# Surrogate-model predictions for real and hypothetical materials (not calculations)

Calculations on RbTb2CuS4 in Cmcm with ML-HSE06 hybrid DFT (remark: 4f levels left out) yield a predicted electronic band gap of 1.88 eV.
With ML-HSE06 hybrid DFT, we obtain for Cd10O(AsO4)6 in P-6 a predicted electronic band gap of 2.84 eV.
With ML-HSE06 hybrid DFT, we obtain for Mg2Cu6As5 in I4/mmm a predicted electronic band gap of 0.00 eV.
With ML-evGW0, we obtain for CsLaZnTe3 in Cmcm a predicted electronic band gap of 2.99 eV.
With ML-HSE06 hybrid DFT, we obtain for Cd3Al24O40 in Cm a predicted electronic band gap of 3.05 eV.
Calculations on Hf8Sn4Sb3P in C2 with ML-HSE06 hybrid DFT yield a predicted electronic band gap of 0.00 eV.
With ML-HSE06 hybrid DFT, we obtain for Hg4Se3S in Pm-3m a predicted electronic band gap of 0.00 eV.
With ML-HSE06+D3, we obtain for Y4In3SbTe3S9 in P63/m a predicted electronic band gap of 1.73 eV.
With ML-HSE06 hybrid DFT, we obtain for YAgAl2 in Cmcm a predicted electronic band gap of 0.00 eV.
With ML-HSE06+D3, we obtain for Ba2Sr2Cu2Ga2O6SeS in P21/m a predicted electronic band gap of 2.35 eV.
Calculations on Sr2NiH5 in I4mm with ML-HSE06 hybrid DFT yield a predicted electronic band gap of 0.97 eV.
With ML-HSE06 hybrid DFT, we obtain for Sr3Cd2Br2O7 in P-1 a predicted electronic band gap of 3.06 eV.
Calculations on HgIn2PaCl6 in C2 with ML-HSE06 hybrid DFT yield a predicted electronic band gap of 2.53 eV.
With ML-HSE06+D3, we obtain for TiGa35Se36 in P3m1 a predicted electronic band gap of 1.35 eV.
With ML-G0W0 with spin-orbit coupling, we obtain for NaScSe2 in R-3m a predicted electronic band gap of 2.70 eV.
With ML-HSE06 hybrid DFT, we obtain for CuAl(BO3)F2 in P-62c a predicted electronic band gap of 4.28 eV.